Estimated by a model fitted to DFT

## Ia-3 Dy2O3(110) on R-3c LaAlO3(11-20)
surrogate r2SCAN+rVV10 results
separation work: 2.15 J m-2

## cubic Au (111) with an orthorhombic SrSn (001) overlayer
surrogate r2SCAN+rVV10 results
separation work: 1.71 J m-2

## hexagonal YSi2 (10-11) with a cubic Nb3Ge (100) overlayer
surrogate r2SCAN+rVV10 results
separation work: 3.03 J m-2

## tetragonal InGaAs2 (100) [zincblende (110)] with an orthorhombic ThS2 (100) overlayer
surrogate r2SCAN+rVV10 results
separation work: 0.49 J m-2

## tetragonal LaSF (101) with a hexagonal Mo2GaC (0001) overlayer
surrogate r2SCAN+rVV10 results
remark: this method failed a lab check: work of separation
separation work: 2.03 J m-2

## Ta2Si (112) with a Pt (001) overlayer
surrogate r2SCAN+rVV10 results
remark: this method has passed no lab check, and failed one on pairs that react
ideal work of separation (W_sep): 5.11 J m-2

## cubic LiBr (100) with a tetragonal MgH2 (100) overlayer
surrogate r2SCAN+rVV10 results
separation work: 0.19 J m-2

## cubic ZrO2 (110) with a monoclinic Nb2Se (001) overlayer
surrogate r2SCAN+rVV10 results
remark: this method failed a lab check: work of separation
separation work: 1.26 J m-2

## Pnnm Pd2B(110) on P42/mnm MgH2(100)
surrogate r2SCAN+rVV10 results
remark: this method failed a lab check: work of separation
separation work: 1.41 J m-2

## hexagonal Ti5Si3 (10-11) with a hexagonal ZrB2 (10-11) overlayer
surrogate r2SCAN+rVV10 results
separation work: 3.61 J m-2

## tetragonal Pr2O2Te (101) with a cubic Pb (110) overlayer
surrogate r2SCAN+rVV10 results
remark: this method failed a lab check: work of separation
separation work: 0.55 J m-2

## hexagonal MoC (10-10) with a tetragonal TiAlN2 (001) [rock salt (100)] overlayer
surrogate r2SCAN+rVV10 results
separation work: 4.55 J m-2

## cubic TbN (100) with a cubic LuPd (100) overlayer
surrogate r2SCAN+rVV10 results
remark: this method failed a lab check: work of separation
separation work: 2.68 J m-2

## cubic K2SiF6 (111) with a hexagonal MoN (11-20) overlayer
surrogate r2SCAN+rVV10 results
remark: this method failed a lab check: work of separation
separation work: 0.64 J m-2

## CaZrO3 (001) with a Bi (0001) overlayer
surrogate r2SCAN+rVV10 results
remark: this method failed a lab check: a work of adhesion's change between two substrates
ideal work of separation (W_sep): 0.37 J m-2

## orthorhombic FeSe2 (010) with a tetragonal Ta2B (101) overlayer
surrogate r2SCAN+rVV10 results
remark: this method failed a lab check: work of separation
separation work: 3 J m-2

## NaCl (001) with a Ga (010) overlayer
surrogate r2SCAN+rVV10 results
remark: this method failed a lab check: a work of adhesion's change between two substrates
ideal work of separation (W_sep): 0.28 J m-2

## R-3m RbTmO2(0001) on Immm Sr2PdO3(001)
surrogate r2SCAN+rVV10 results
separation work: 0.31 J m-2

## cubic NaH (100) with a cubic K2SnCl6 (110) overlayer
surrogate r2SCAN+rVV10 results
separation work: 0.16 J m-2

## Pm-3m SrMg(100) on P4/nmm LaSF(001)
surrogate r2SCAN+rVV10 results
remark: this method failed a lab check: work of separation
separation work: 0.97 J m-2

## MoSi-terminated Mo3Si (001) with a CuAu (101) overlayer
surrogate r2SCAN+rVV10 results
remark: this method has passed no lab check, and failed one on pairs that react
ideal work of separation (W_sep): 3.17 J m-2

## rhombohedral RbErS2 (0001) with a cubic PrCd (110) overlayer
surrogate r2SCAN+rVV10 results
remark: this method failed a lab check: work of separation
separation work: 0.24 J m-2

## cubic Mg2Si (110) with a tetragonal Na4OI2 (001) overlayer
surrogate r2SCAN+rVV10 results
separation work: 0.19 J m-2

## cubic MnSe (100) with a cubic MgIn2S4 (100) overlayer
surrogate r2SCAN+rVV10 results
separation work: 0.72 J m-2

## Pm-3m Cu3Au(110) on Fm-3m LaS(100)
surrogate r2SCAN+rVV10 results
separation work: 1.74 J m-2

## Pm-3m CoAl(100) on Pm-3n Cr3Si(100)
surrogate r2SCAN+rVV10 results
separation work: 5.54 J m-2

## cubic AlAs (110) with a cubic YPd3 (110) overlayer
surrogate r2SCAN+rVV10 results
remark: this method failed a lab check: work of separation
separation work: 2.36 J m-2

## Pb(111) on LiTaO3(11−20) (lithium niobate structure)
surrogate r2SCAN+rVV10 results
remark: this method failed a lab check: a work of adhesion's change between two substrates
ideal work of separation (W_sep): 0.43 J m-2

## Ibam V6Si5(011) on Cmcm HfSi2(021)
surrogate r2SCAN+rVV10 results
separation work: 2.83 J m-2

## I4/mcm W2B(001) on I-4 Cu2ZnSnS4(100)
surrogate r2SCAN+rVV10 results
remark: this method failed a lab check: work of separation
separation work: 3.38 J m-2

## Pm-3m Cu3Au(111) on F-43m InSb(111)A
surrogate r2SCAN+rVV10 results
remark: this method failed a lab check: work of separation
separation work: 1.43 J m-2

## tetragonal Hf2Si (101) with a cubic MgAg (100) overlayer
surrogate r2SCAN+rVV10 results
separation work: 2.64 J m-2